Crystal	Space group	Case	Functional	Surface energy [J/m²]
SiAgAsS(010)	Pmn2$_1$	-	ML-r2SCAN+rVV10	0.39
Fe$_7$BeSn(201)	Cm	-	ML-DFT-r2SCAN	1.84
Cu$_6$Te$_5$(2$\bar{1}$2)	P1	-	ML-DFT-r2SCAN	0.27
Co$_4$N(010)	Cmce	-	ML-r2SCAN+rVV10	1.97
La$_6$C$_5$(40$\bar{1}$)	C2/m	-	ML-DFT-r2SCAN	0.68
ScB7N8	Cm	(010) surface	ML-DFT-r2SCAN	2.28
PbCu$_2$O$_2$(111)	C2/c	-	ML-DFT-r2SCAN	0.57
Dy4SnTe3	I4/mmm	(001) surface	ML-DFT-r2SCAN	0.53